Estimated by a model fitted to DFT

Within estimated r2SCAN+rVV10, C49 ZrSi2 (001) deposited on rhombohedral Th3N4 (01-15) (remark: this method failed a lab check: work of separation) is found to have a work per unit area to separate the interface into two free surfaces of 1.48 J m⁻².
cubic ZrC (100) deposited on cubic Mo3Ge (100) was studied in estimated r2SCAN+rVV10, where its work per unit area to separate the interface into two free surfaces equals 2.72 J m⁻².